Task: estimate the ML-r²SCAN result for largely disordered LaY on an amorphous HfO2 substrate, with 7 interfacial O atoms per nm² (remark: a learned potential made the glass; this method failed a lab check).
Answer: effective work function 3.31 eV

Task: estimate the ML-r²SCAN result for crystalline W3AlN4 on an amorphous HfO2 substrate (remark: a learned potential made the glass; this method failed a lab check).
Answer: effective work function 4.20 eV

Q: What does ML-r²SCAN give for crystalline Sb3TaN4 on an amorphous Al2O3 substrate (remark: a learned potential made the glass; this method failed a lab check)?
A: The effective work function is 4.26 eV.

Q: What does ML-r²SCAN give for TiMo on an amorphous ZrO2 substrate (remark: a learned potential made the glass; this method failed a lab check)?
A: The effective work function is 3.83 eV.

Task: estimate the ML-r²SCAN result for W3Zr on an amorphous SiO2 substrate (remark: a learned potential made the glass; this method failed a lab check).
Answer: effective work function 3.86 eV

Task: estimate the ML-r²SCAN result for CdMo on an amorphous SiO2 substrate (remark: a learned potential made the glass; this method failed a lab check).
Answer: effective work function 3.81 eV

Q: What does ML-r²SCAN give for IrSn on an amorphous Al2O3 substrate (remark: a learned potential made the glass; this method failed a lab check)?
A: The effective work function is 4.38 eV.

Task: estimate the ML-r²SCAN result for Ir3Be on an amorphous HfO2 substrate, with 4.5 interfacial O atoms per nm² (remark: a learned potential made the glass; this method failed a lab check).
Answer: effective work function 4.97 eV

Q: What does ML-r²SCAN give for Co3Au on amorphous SiO2 (remark: a learned potential made the glass; this method failed a lab check)?
A: The effective work function is 4.42 eV.

Task: estimate the ML-r²SCAN result for Cu3Au on amorphous HfO2 with 4.5 O/nm² between them (remark: a learned potential made the glass; this method failed a lab check).
Answer: effective work function 5.53 eV

Q: What does ML-r²SCAN give for Cd on an amorphous ZrO2 substrate (remark: a learned potential made the glass; this method failed a lab check)?
A: The effective work function is 3.86 eV.

Q: What does ML-r²SCAN give for Ni3Sc on an amorphous Al2O3 substrate (remark: a learned potential made the glass; this method failed a lab check)?
A: The effective work function is 3.97 eV.

Q: What does ML-r²SCAN give for crystalline TcW on amorphous ZrO2 (remark: a learned potential made the glass; this method failed a lab check)?
A: The effective work function is 4.09 eV.

Task: estimate the ML-r²SCAN result for LuTc on amorphous Al2O3 (remark: a learned potential made the glass; this method failed a lab check).
Answer: effective work function 3.45 eV

Q: What does ML-r²SCAN give for crystalline Ga3AlN4 on an amorphous HfO2 substrate, with 7 interfacial O atoms per nm² (remark: a learned potential made the glass; this method failed a lab check)?
A: The effective work function is 4.54 eV.

Task: estimate the ML-r²SCAN result for crystalline NiHf on an amorphous HfO2 substrate, with 7 interfacial O atoms per nm² (remark: a learned potential made the glass; this method failed a lab check).
Answer: effective work function 3.75 eV

Q: What does ML-r²SCAN give for crystalline Ir3VC4 on an amorphous Al2O3 substrate, with 2 interfacial O atoms per nm² (remark: a learned potential made the glass; this method failed a lab check)?
A: The effective work function is 4.78 eV.

Task: estimate the ML-r²SCAN result for crystalline Os on an amorphous HfSiO4 substrate (remark: a learned potential made the glass; this method failed a lab check).
Answer: effective work function 4.95 eV

Q: What does ML-r²SCAN give for RuSr on amorphous HfSiO4 (remark: a learned potential made the glass; this method failed a lab check)?
A: The effective work function is 3.68 eV.

Task: estimate the ML-r²SCAN result for crystalline Ti3Sr on amorphous HfO2 with 2 O/nm² between them (remark: a learned potential made the glass; this method failed a lab check).
Answer: effective work function 3.35 eV

Task: estimate the ML-r²SCAN result for PtTa on amorphous HfO2 with 7 O/nm² between them (remark: a learned potential made the glass; this method failed a lab check).
Answer: effective work function 4.71 eV

Q: What does ML-r²SCAN give for TaLu3 on amorphous ZrO2 with 7 O/nm² between them (remark: a learned potential made the glass; this method failed a lab check)?
A: The effective work function is 3.50 eV.

Task: estimate the ML-r²SCAN result for Au3Zr on an amorphous Al2O3 substrate (remark: a learned potential made the glass; this method failed a lab check).
Answer: effective work function 4.31 eV

Q: What does ML-r²SCAN give for Pt3Mg on an amorphous ZrO2 substrate (remark: a learned potential made the glass; this method failed a lab check)?
A: The effective work function is 4.58 eV.